# Properties predicted by machine learning for possibly hypothetical materials (not calculations)

Fd-3m LuIr2(111) on P213 RuSi(100) was studied in ML-r2SCAN+rVV10 with HSE06 band edges (remark: this method failed a lab check), where its Schottky barrier Φn equals 0.44 eV. Within ML-r2SCAN+rVV10 with HSE06 band edges, HfIr₃ (110)/triclinic HfZrO₄ (110) [baddeleyite (110)], lattice match 4 (remark: this method failed a lab check) is found to have a Schottky barrier Φn of 1.75 eV. Mo₃Ga (110)/ZrGeTe₄ (010) was studied in ML-r2SCAN+rVV10 with HSE06 band edges (remark: this method failed a lab check), where its Schottky barrier Φn equals 0.28 eV. P4/mbm Hf3Ge2(100) on Fm-3m K2PtCl6(110) was studied in ML-r2SCAN+rVV10 with HSE06 band edges (remark: this method failed a lab check), where its Schottky barrier Φn equals 0.35 eV. Within ML-r2SCAN+rVV10 with HSE06 band edges, Sr (0001)/BiCuS₂ (001) (remark: this method failed a lab check) is found to have a Schottky barrier Φn of 0.03 eV. NdSe (100)/GaTe (201̄) was studied in ML-r2SCAN+rVV10 with HSE06 band edges (remark: this method failed a lab check; 4f levels left out), where its Schottky barrier Φn equals 0.44 eV. Within ML-r2SCAN+rVV10 with HSE06 band edges, Ta₂Se₃ (101̄)/LaCuO₂ (011̄2) (remark: this method failed a lab check) is found to have a Schottky barrier Φn of 2.21 eV. Within ML-r2SCAN+rVV10 with HSE06 band edges, Au (100)/Ga₄GeO₈ (201̄) (remark: this method failed a lab check) is found to have a Schottky barrier Φn of -0.17 eV. Fm-3m Ag(100) on Cmcm BaCu4S3(010), fit 2 was studied in ML-r2SCAN+rVV10 with HSE06 band edges (remark: this method failed a lab check), where its Schottky barrier Φn equals 0.14 eV. Within ML-r2SCAN+rVV10 with HSE06 band edges, V₂AlC (0001)/Nb₂O₅ (100) (remark: this method failed a lab check) is found to have a Schottky barrier Φn of 0.39 eV. Within ML-r2SCAN+rVV10 with HSE06 band edges, Y₃Ge₄ (001)/TeO₃ (0001) (remark: this method failed a lab check) is found to have a Schottky barrier Φn of -0.33 eV. Fm-3m LaSb(100) on Pnma BeAl2O4(100), fit 2 was studied in ML-r2SCAN+rVV10 with HSE06 band edges (remark: this method failed a lab check), where its Schottky barrier Φn equals 4.54 eV. Pm-3m SrMg(111) on P63mc AlN(11-20) was studied in ML-r2SCAN+rVV10 with HSE06 band edges (remark: this method failed a lab check), where its Schottky barrier Φn equals 2.51 eV. ZrB₂ (101̄1)/Y₃Al₅O₁₂ (100) was studied in ML-r2SCAN+rVV10 with HSE06 band edges (remark: this method failed a lab check), where its Schottky barrier Φn equals 1.85 eV. TiAl (001)/ferroelectric orthorhombic HfO₂ (210) was studied in ML-r2SCAN+rVV10 with HSE06 band edges (remark: this method failed a lab check), where its Schottky barrier Φn equals 1.33 eV. I4/mmm In(101) on Fm-3m Mg2Sn(111) was studied in ML-r2SCAN+rVV10 with HSE06 band edges (remark: this method failed a lab check), where its Schottky barrier Φn equals 0.06 eV. NbRu (101)/BaO₂ (001), lattice match 2 was studied in ML-r2SCAN+rVV10 with HSE06 band edges (remark: this method failed a lab check), where its Schottky barrier Φn equals 2.48 eV. Within ML-r2SCAN+rVV10 with HSE06 band edges, CaAg (010)/Cu₂SiS₃ (010), lattice match 2 (remark: this method failed a lab check) is found to have a Schottky barrier Φn of 1.12 eV. Within ML-r2SCAN+rVV10 with HSE06 band edges, Cr₃C₂ (101)/KMgF₃ (100) (remark: this method failed a lab check) is found to have a Schottky barrier Φn of 3.45 eV. Within ML-r2SCAN+rVV10 with HSE06 band edges, Ta (100)/SrWO₄ (001) (remark: this method failed a lab check) is found to have a Schottky barrier Φn of 0.96 eV. Fm-3m Rh(100) on Fd-3m C(111) was studied in ML-r2SCAN+rVV10 with HSE06 band edges (remark: this method failed a lab check), where its Schottky barrier Φn equals 4.37 eV. Mo₃Si (100)/hexagonal GaN (112̄0) was studied in ML-r2SCAN+rVV10 with HSE06 band edges (remark: this method failed a lab check), where its Schottky barrier Φn equals 1.00 eV. TiSe (101̄0)/trigonal SiO₂ (101̄0) was studied in ML-r2SCAN+rVV10 with HSE06 band edges (remark: this method failed a lab check), where its Schottky barrier Φn equals 3.00 eV. Within ML-r2SCAN+rVV10 with HSE06 band edges, Mo₂C (010)/HfO₂ (011) (Pbca) (remark: this method failed a lab check) is found to have a Schottky barrier Φn of 1.79 eV. Within ML-r2SCAN+rVV10 with HSE06 band edges, Pm-3m PrMg(100) on Fm-3m CaS(100) (remark: this method failed a lab check; 4f levels left out) is found to have a Schottky barrier Φn of 0.25 eV. Cu (100)/NaBr (110) was studied in ML-r2SCAN+rVV10 with HSE06 band edges (remark: this method failed a lab check), where its Schottky barrier Φn equals 1.81 eV. Within ML-r2SCAN+rVV10 with HSE06 band edges, MoB (001)/Ga₂AsP (001) [zincblende (100)], lattice match 4 (remark: this method failed a lab check) is found to have a Schottky barrier Φn of 1.14 eV. Ti₅Al₂C₃ (0001)/ZrSe₂ (0001) was studied in ML-r2SCAN+rVV10 with HSE06 band edges (remark: this method failed a lab check), where its Schottky barrier Φn equals 0.08 eV. Within ML-r2SCAN+rVV10 with HSE06 band edges, AcH₂ (111)/ZnSnSb₂ (110), lattice match 3 (remark: this method failed a lab check) is found to have a Schottky barrier Φn of 0.19 eV. Pt₆Si₅ (001)/YTaO₄ (001), lattice match 2 was studied in ML-r2SCAN+rVV10 with HSE06 band edges (remark: this method failed a lab check), where its Schottky barrier Φn equals 1.24 eV. Mo₂B (001)/PbSe (100) was studied in ML-r2SCAN+rVV10 with HSE06 band edges (remark: this method failed a lab check), where its Schottky barrier Φn equals -0.11 eV. ThN (100)/ZnTe (110) was studied in ML-r2SCAN+rVV10 with HSE06 band edges (remark: this method failed a lab check), where its Schottky barrier Φn equals 0.87 eV.